Estimates for ideal, clean interfaces

With ML-r²SCAN+rVV10, we obtain for a film of I4_1/a SrMoO4(101) on Pmc2_1 InGaN2(010) [wurtzite (10-10)] an interface separation energy of 0.88 J m-2. Calculations on a film of R-3 Mo3Te4(01-12) on I4/m Nb5Se4(110) with ML-r²SCAN+rVV10 yield an interface separation energy of 0.54 J m-2. Calculations on a film of Pnma MoO3(100) on Fm-3m Na2O(111) with ML-r²SCAN+rVV10 yield an interface separation energy of 0.65 J m-2. Calculations on a film of R-3m MgCN2(11-20) on Pm-3m BaSnO3(100) with ML-r²SCAN+rVV10 yield an interface separation energy of 1.32 J m-2. Calculations on a film of R-3m Bi(01-12) on P-6m2 MoC(11-20) with ML-r²SCAN+rVV10 yield an interface separation energy of 1.98 J m-2. Calculations on Pm-3m LuPd(110) on Cmc21 Si2N2O(110) with ML-r²SCAN+rVV10 (remark: this method failed a lab check: work of separation) yield an interface separation energy of 2.76 J m-2. With ML-r²SCAN+rVV10, we obtain for a film of Fm-3m Pt(111) on Pm-3m Cu3Au(100) an interface separation energy of 4.03 J m-2. Calculations on Fm-3m LaBi(100) on F-43m ScAuSn(100) with ML-r²SCAN+rVV10 (remark: this method failed a lab check: work of separation) yield an interface separation energy of 1.76 J m-2. With ML-r²SCAN+rVV10, we obtain for ZrSiO4(100) covered by Al(111) (remark: this method failed a lab check: a work of adhesion's change between two substrates) a work of interfacial separation per unit area of 0.88 J m-2. With ML-r²SCAN+rVV10, we obtain for a film of P6_3/mmc Ti(0001) on I4/mcm Co2B(101) an interface separation energy of 5.74 J m-2. Calculations on a film of Pm-3m TbHg(100) on Pm-3m Sr3SnO(100) with ML-r²SCAN+rVV10 yield an interface separation energy of 1.88 J m-2. Calculations on a film of I4/mcm Ni2B(110) on P4/mmm FePt(101) with ML-r²SCAN+rVV10 yield an interface separation energy of 3.59 J m-2. With ML-r²SCAN+rVV10, we obtain for P63/mmc Re(0001) on Pnma Ni3B(010) an interface separation energy of 5.19 J m-2. With ML-r²SCAN+rVV10, we obtain for a film of C2/m TaTe2(20-1) on P-3m1 SrZn2P2(0001) (remark: this method failed a lab check: work of separation) an interface separation energy of 0.45 J m-2. With ML-r²SCAN+rVV10, we obtain for F-43m TiCoSb(110) on I-42d CdGeAs2(101) an interface separation energy of 1.63 J m-2. Calculations on a film of R-3m LiRhO2(0001) on Imma Zn2SnO4(011) [spinel (111)] with ML-r²SCAN+rVV10 yield an interface separation energy of 1.28 J m-2. With ML-r²SCAN+rVV10, we obtain for a film of I4_1/amd Sn(100) on R3m NiS(10-11) an interface separation energy of 1.29 J m-2. With ML-r²SCAN+rVV10, we obtain for a film of Cmce CoGe2(111) on Cmce Ga(100) an interface separation energy of 1.66 J m-2. Calculations on a film of Fm-3m TbTe(100) on Pm-3m KMgF3(100) with ML-r²SCAN+rVV10 (remark: this method failed a lab check: work of separation) yield an interface separation energy of 0.41 J m-2. With ML-r²SCAN+rVV10, we obtain for a film of P6_3/mmc Pm(0001) on Fm-3m PmPo(100) an interface separation energy of 1.7 J m-2. With ML-r²SCAN+rVV10, we obtain for Pnnm CrB4(101) on Fm-3m Ar(100) (remark: this method failed a lab check: work of separation) an interface separation energy of 0.26 J m-2. With ML-r²SCAN+rVV10, we obtain for a film of Cmcm ZrSi(001) on I4/mmm In(101) an interface separation energy of 1.66 J m-2. Calculations on Cmcm ZrSi2(021) on Pm-3m Cu3Au(110) with ML-r²SCAN+rVV10 yield an interface separation energy of 2.87 J m-2. Calculations on a film of P6_3/mmc WB2(10-12) on Pm-3m YZn(110) with ML-r²SCAN+rVV10 yield an interface separation energy of 3.44 J m-2.